Estimates from a network trained on simulations for possibly hypothetical materials.

ML-r2SCAN meta-GGA run on tetragonal Mn1 Nb8 (I4/mmm), pair of Mn_Nb and Nb_Mn antisite defects, charge: 0 finished: energy required to interchange two atoms on nearby lattice sites = -0.10 eV
ML-r²SCAN+rVV10 run on triclinic Cs1 K1 S1 Si1 Te2 (P-1) finished: estimated VBM–CBM gap = 2.15 eV
ML-r²SCAN with HSE06's shift run on amorphous Y52Hf48 oxynitride with 17% N (remark: a learned potential made the glass; this method failed a lab check) finished: estimated Tauc band gap = 3.97 eV
ML-r2SCAN meta-GGA run on amorphous Al2O3-doped ZnO (18.3 mol% Al2O3) (remark: a learned potential made the glass) finished: static relative permittivity = 10.7